Machine-learning estimates

Compound & Space group & Functional & Effective hole mass [m₀] \\
\hline
Ca$_2$Ge$_3$O$_8$ & C2/m, No. 12 & ML-r2SCAN meta-GGA & 4.2 \\
BaBiAlS$_4$ & P1, No. 1 & ML-r2SCAN+rVV10 & 2.04 \\
RbNpI$_2$Br$_6$ & P$\bar{1}$, No. 2 & ML-r2SCAN+rVV10 & 4.5 \\
Ca$_3$Mn$_2$Mo$_3$W$_2$F$_{30}$ & P$\bar{6}$, No. 174 & ML-r2SCAN+U & 39 \\